Machine-learning estimates, not calculations

ML-r2SCAN+rVV10 gives P42/mnm Ti2N(210) on P63/mmc K3Sb(10-10) (remark: this method failed a lab check: work of separation) a work of separation of 0.98 J m-2.
ML-r2SCAN+rVV10 gives the CoAl(110)/HoAuSn(110) interface (remark: this method failed a lab check: work of separation) a work of separation of 2.73 J m-2.
ML-r2SCAN+rVV10 gives the ScPtSb(100)/Rb$_{2}$HgO$_{2}$(001) interface a work of separation of 0.3 J m-2.
ML-r2SCAN+rVV10 predicts that the TaSe$_{3}$(001)/Ge$_{2}$ON$_{2}$(110) interface (remark: this method failed a lab check: work of separation) has a work of separation of 0.47 J m-2.